# ML estimates for real and hypothetical materials

At the ML-r²SCAN level, TaV2 on Ge(001) shows an energy per unit interface area of 0.37 J m⁻². At the ML model of the study of a defect (r2SCAN+rVV10, against HSE06's band edges) level, an interstitial H atom in Ag<sub>2</sub>GeSe<sub>2</sub>S in #36 (remark: further charges may be stable) shows a ΔE<sub>f</sub> of the defect at midgap under optimal growth conditions for its formation of 1.15 eV. At the ML-r²SCAN level, Nb<sub>10</sub>Ga<sub>3</sub>Te<sub>3</sub> in #189 shows a bulk modulus B<sub>0</sub> of 133 GPa. At the ML-r2SCAN+rVV10 level, the NaAlF<sub>4</sub>(010)/cubic ZnS(110) interface (remark: this method failed a lab check) shows an ideal work of separation (W<sub>sep</sub>) of 0.25 J m⁻². At the ML-r2SCAN+rVV10 level, amorphous B83Si17 at 3.235 g/cm³ (remark: a learned potential made the glass) shows a Young's modulus of 464 GPa. At the ML-r2SCAN+rVV10 with HSE06 band edges level, Co(0001) on C(111) (diamond structure) shows an electron injection barrier of 3.94 eV. At the ML-r²SCAN level, amorphous tungsten-zirconium-boron (47 at.% W, 37 at.% Zr and 16 at.% B) (remark: a learned potential made the glass; the modulus is about 15% above a fully relaxed glass's) shows a Young's modulus of 144 GPa. At the ML-r2SCAN with HSE06 band edges level, Cl substituting for O in Sr<sub>4</sub>Ta<sub>2</sub>Sn<sub>2</sub>O<sub>13</sub> in #5 (remark: further charges may be stable) shows a donor level (+1/0) above E<sub>v</sub> of 4.63 eV. At the ML-r2SCAN+rVV10 with HSE06 band edges level, Hf(10-11)/BaGeO<sub>3</sub>(001) (remark: this method failed a lab check) shows an electron injection barrier of 0.25 eV. According to ML-r2SCAN on a learned potential's paths, Ba hopping between interstitial positions in BaIn<sub>2</sub>O<sub>4</sub> in #182 (ion charge: 2, path: the easiest) has an E<sub>m</sub> of 0.58 eV. According to ML-r²SCAN, a neutral Mg vacancy defect in Mg<sub>5</sub>Tl<sub>2</sub>Ga in #140 (at the Mg-rich extreme) has an E<sub>form</sub> of 0.34 eV. At the ML-r2SCAN+rVV10 level, the Ru(0001)–MoSSe monolayer (Se side down) interface shows an unrelaxed W<sub>sep</sub> of 1.45 J m⁻². According to ML-r2SCAN+rVV10, the NbOGe<sub>2</sub> bilayer (remark: this method failed a lab check) has a work of adhesion (W<sub>ad</sub>) of 0.394 J m⁻². At the ML-r2SCAN+U level, HfMoCl<sub>8</sub> in #3 shows a conduction-band effective mass of 7.5 m_e. According to ML-r2SCAN+rVV10, ReB<sub>2</sub>(10−10) covered by Pd(111) (remark: this method failed a lab check) has a separation work of 4.72 J m⁻². According to ML-r2SCAN+rVV10, the Bi<sub>2</sub>O<sub>3</sub>(010)/WSe<sub>2</sub>(0001) interface, fit 2 (remark: this method failed a lab check) has an ideal work of separation (W<sub>sep</sub>) of 0.27 J m⁻².